Estimated by a model fitted to DFT

| Crystal | Method | Work of interfacial separation [J/m2] |
|---|---|---|
| face-centered cubic Au(111)/tetragonal CoPt(101) | surrogate r²SCAN+rVV10 | 2.8 |